Estimated by a model fitted to DFT

formula	functional	remark	work of separation [J/m²]
cubic FeRh(110)/cubic Ag(111) stack	surrogate r2SCAN+rVV10	-	2.63
orthorhombic SrSn(111)/orthorhombic CaSnO3(100) stack	surrogate r2SCAN+rVV10	this method failed a lab check: work of separation	1.61
film of CuAu(101) on NiSi(011) (MnP structure)	surrogate r2SCAN+rVV10	this method has passed no lab check, and failed one on pairs that react	2.61
film of Os(0001) on B-terminated ZrB2(0001) (aluminium diboride structure)	surrogate r2SCAN+rVV10	this method has passed no lab check, and failed one on pairs that react	5.43
hexagonal Ru(0001)/orthorhombic Pd2B(010) stack	surrogate r2SCAN+rVV10	-	3.63
rhombohedral RbLaS2(10-14)/tetragonal Cu2HgSiTe4(001) stack	surrogate r2SCAN+rVV10	-	0.63
film of Ga(010) on HfGeO4(001) (scheelite structure)	surrogate r2SCAN+rVV10	this method failed a lab check: a work of adhesion's change between two substrates	0.71
C2/m NbAs2(10-1) on Pm-3m MgPd(100)	surrogate r2SCAN+rVV10	-	2.18
cubic Pt(100)/tetragonal SnF4(001) stack	surrogate r2SCAN+rVV10	this method failed a lab check: work of separation	0.36
Mg(0001) on RuO2(101) (rutile structure)	surrogate r2SCAN+rVV10	this method has passed no lab check, and failed one on pairs that react	3.17
orthorhombic W2C(010)/tetragonal CdAs2(100) stack	surrogate r2SCAN+rVV10	this method failed a lab check: work of separation	2.29
cubic Ca(111)/tetragonal CuInSe2(101) stack	surrogate r2SCAN+rVV10	this method failed a lab check: work of separation	1.97
tetragonal Sn(110)/monoclinic Sb2AsS2(20-1) stack	surrogate r2SCAN+rVV10	this method failed a lab check: work of separation	0.5
hexagonal Mg(10-10)/orthorhombic CrB4(001) stack	surrogate r2SCAN+rVV10	-	2.41
monoclinic CuAl(10-1)/tetragonal PtS(110) stack	surrogate r2SCAN+rVV10	this method failed a lab check: work of separation	2.79
tetragonal Ti2N(110)/hexagonal GaS(0001) stack	surrogate r2SCAN+rVV10	this method failed a lab check: work of separation	2.55
film of TiAl(101) on B-terminated ScB2(11−21) (aluminium diboride structure)	surrogate r2SCAN+rVV10	this method has passed no lab check, and failed one on pairs that react	4.28
tetragonal CuPN2(110)/tetragonal CuAlS2(101) stack	surrogate r2SCAN+rVV10	-	1.15
tetragonal PdHg(101)/hexagonal TiSe(10-10) stack	surrogate r2SCAN+rVV10	-	1.11
tetragonal NbAs(101)/tetragonal Ba2ZnN2(101) stack	surrogate r2SCAN+rVV10	this method failed a lab check: work of separation	0.86
cubic Ag(111)/cubic PrB6(111) stack	surrogate r2SCAN+rVV10	-	1.55
tetragonal BaMoO4(001)/orthorhombic SrSnO3(010) stack	surrogate r2SCAN+rVV10	-	1.34
hexagonal TaB2(10-11)/cubic VTc(100) stack	surrogate r2SCAN+rVV10	-	4.96
tetragonal MnGa(001)/cubic Ta3Al2C(100) stack	surrogate r2SCAN+rVV10	-	3.89
Cmcm ScGe(001) on P4/mmm FePt(100)	surrogate r2SCAN+rVV10	-	3.64
tetragonal Nb5Si3(100)/orthorhombic ZnSiN2(010) stack	surrogate r2SCAN+rVV10	this method failed a lab check: work of separation	2.84
orthorhombic ZrSi(001)/cubic SrHg(100) stack	surrogate r2SCAN+rVV10	-	1.63
orthorhombic CaTi2O4(001)/orthorhombic Ca2Si(100) stack	surrogate r2SCAN+rVV10	this method failed a lab check: work of separation	1.34
orthorhombic BiTaO4(110)/tetragonal SnO2(100) stack	surrogate r2SCAN+rVV10	-	1.77
hexagonal NiSb(10-11)/SiC(100) [F-43m] stack	surrogate r2SCAN+rVV10	this method failed a lab check: work of separation	3.66
Pm-3m LaCd(110) on P-43m Cu3VSe4(110)	surrogate r2SCAN+rVV10	this method failed a lab check: work of separation	1.61
hexagonal Hf2S(0001)/cubic PbSe(100) stack	surrogate r2SCAN+rVV10	this method failed a lab check: work of separation	2.74